These calculated values have been blurred a little, so none is exact

* HfO2 [Pca21], extra, interstitial hydrogen atom paired with a hydrogen atom at an interstitial site: approximate HSE06 binding energy (positive if they attract) (Fermi level at mid-gap) 0.15 eV
* cubic BAs [F-43m], Si on As's site next to a vacancy of As: approximate HSE06 (remark: Si_As–v_As(0) can rearrange into a lower defect; v_As(0) can rearrange into a lower defect) binding energy (positive if they attract) (between neutral defects) 1.54 eV
* HfZrO4 [Pc], Al_Hf-Sc_Hf complex, an ordered alloy: approximate HSE06 (remark: the host may rearrange around Al_Hf–Sc_Hf(0)) binding energy (positive if they attract) (between neutral defects) 1.46 eV
* ZrSiO4 [I41/amd], La-on-Zr substitution next to one N atom in place of a host O atom: approximate HSE06 binding energy of the pair in charge state +1 0.77 eV
* α-Al2O3, Cl on O's site next to Cl on O's site: approximate HSE06 binding energy (positive if they attract) (between neutral defects) 2.19 eV
* zircon-type HfSiO4, one Ti atom in place of a host Hf atom next to a single Hf vacancy: approximate HSE06 binding energy associated with Ti_Hf(0) + v_Hf(-2) → Ti_Hf–v_Hf(-2) 0.35 eV
* β-Si3N4, 1NN complex of a single Si atom replacing N with one H atom in an interstitial position: approximate HSE06 binding energy (positive if they attract) (between neutral defects) 3.15 eV
* 4H-SiC, extra, interstitial O atom beside F replacing a C atom: approximate HSE06 binding energy (positive if they attract) (F_C(+1) + O_i(0) → F_C–O_i(+1)) 4.81 eV
* silicon, 1NN complex of substitutional Al on the Si site with a vacancy on the Si sublattice: approximate HSE06 binding energy with the Fermi level at the valence band's top 1.65 eV
* bulk hexagonal BN, N_B-H_i pair: approximate HSE06 neutral binding energy 2.66 eV
* cubic Sc2O3 [Ia-3], Si-on-Sc substitution adjacent to the V_O defect: approximate HSE06 energy lowering upon pairing, Si_Sc(+1) + v_O(0) → Si_Sc–v_O(+1) 0.27 eV
* rutile GeO2 [P42/mnm], Ge vacancy beside F on the O site: approximate HSE06 (remark: F_O–v_Ge(+2) can rearrange into a lower defect; the host may rearrange around F_O–v_Ge(+2); a lower state of F_O–v_Ge(+2) may be missing; F_O–v_Ge can rearrange into a lower defect; v_Ge(0) can rearrange into a lower defect; the host may rearrange around v_Ge(0); v_Ge can rearrange into a lower defect) binding energy (positive if they attract) (F_O(+1) + v_Ge(0) + h⁺ → F_O–v_Ge(+2)) 1.88 eV